# Properties predicted by machine learning for real and hypothetical materials

ML-HSE06 + spin-orbit coupling run on In0.5625Al0.4375As0.4375P0.5625/InxGa1−xSb (x = 0.3125) heterojunction on InP(001) (remark: this method failed a lab check) finished: VBM of In0.5625Al0.4375As0.4375P0.5625 relative to In0.3125Ga0.6875Sb = -1.35 eV